These calculated values have been blurred a little, so none is exact.

Density functional theory with approximate HSE06 puts the pairing energy for neutral pair from neutral constituents (positive = bound) for a magnesium–nitrogen defect pair (Mg_Al–N_O) in theta-Al2O3 at about 1.49 eV.
We consider P63mc GaN(11-20) on Pa-3 FeS2(100), for which the approximate r²SCAN+rVV10 work of separation W_sep is 2.39 J m-2.
Evaluating the free energy change per solute atom on segregation from the bulk to grain boundaries for scandium in silver at 550 K with approximate r2SCAN gives 0.18 eV.
In the approximate r2SCAN description of phosphorus interstitial migration in rutile TiO2 (q = +5) (remark: In r2SCAN a form with the displaced host atom further from the guest, or the host further rearranged, lies up to 0.5 eV below the lowest compact form), the barrier to migration in the [0 0 1] direction is 0.85 eV.
Within the approximate HSE06 approximation, the metastable (-1/-2) thermodynamic transition level above the valence band edge for an arsenic–fluorine defect pair (As_Si–F_O) in low quartz (SiO2) takes the value about 6.30 eV.
Turning to a (11-22) grain boundary in Ru with C in hole 1, the approximate r2SCAN energy of segregation per defect amounts to -0.75 eV.
Modelling substitutional Ga on Ge or Si sites at the Si0.5Ge0.5/Ge(001) interface (impurity sheet density 0.78×10¹⁴ cm⁻²) (remark: the alloy is an ordered stand-in) with approximate r2SCAN, one finds that the energy of segregation from the germanium interior to the interface is 0.12 eV.
With approximate r²SCAN+rVV10 with HSE06 band edges, the electron barrier from HfSe2 into GeBi2Te4 for the 2D heterostructure GeBi2Te4/HfSe2 is about -0.12 eV.
The approximate r2SCAN result for the free energy change per solute atom on segregation from the bulk to grain boundaries of tantalum in titanium at 850 K is -0.16 eV.
System: Lu on Hf's site next to interstitial Cu in monoclinic HfO2 (P21/c); functional: approximate HSE06; pairing energy for neutral pair from neutral constituents (positive = bound): 5.17 eV.
[approximate HSE06] The (-3/-5) thermodynamic transition level above the valence band edge for a tantalum–hydrogen defect pair (Ta_Hf–H_i) in hafnium zirconium oxide HfZrO4 (Pc, monoclinic, ordered arrangement of the alloy atoms) (remark: some electrons of Ta_Hf–H_i(-3) may be the host's own; some electrons of Ta_Hf–H_i(-5) may be the host's own; Ta_Hf–H_i(-5) may not be converged) is 5.5 eV.
